| Crystal | Symmetry | System | Functional | HSE06-calculated oxygen adsorption energy ΔE_O [eV] |
|---|---|---|---|---|
| Cu2CdPb2S5 | Cm | (010) surface | an ML model of the study of adsorption in HSE06 (starting from r2SCAN's structures) | 2.00 |